Learned estimates of DFT results (not first-principles results)

With ML-r2SCAN+rVV10, we obtain for the Ho1 P2 Rb1 Se6 (100) surface (space group P21/c) (remark: 4f levels left out) an ionization potential (IP) of 5.46 eV. With ML-DFT-r2SCAN, we obtain for Ge2 O5 Sr1 (space group P-1) an average linear thermal expansion coefficient at room temperature of 8.7 ×10⁻⁶ K⁻¹. Calculations on amorphous Hf43Zr40Nb17 oxide with ML-r2SCAN+rVV10 (remark: a learned potential made the glass) yield a ρ of 7.03 g/cm³. Calculations on V in dilute solid solution in titanium (Ti) (space group P63/mmc) with ML-DFT-r2SCAN yield an E_sol relative to the pure solute element of 0.46 eV. With ML-DFT-r2SCAN, we obtain for Pt1 Re1 (space group P-3m1) a shear modulus μ of 138 GPa. Calculations on single-layer MoSe2 supported on Cd(0001) with ML-r2SCAN+rVV10 with HSE06 band edges (remark: this method failed a lab check) yield a Schottky barrier height for electrons of 0.38 eV. Calculations on the a-HfO2/Co3Hf interface with ML-DFT-r2SCAN (remark: a learned potential made the glass; this method failed a lab check) yield a WF_eff of 3.89 eV. Calculations on the O9 Sb3 Y1 (001) surface (space group Cmcm) (from the bulk band edges) with ML-DFT-HSE06 yield an ionization potential (IP) of 6.76 eV.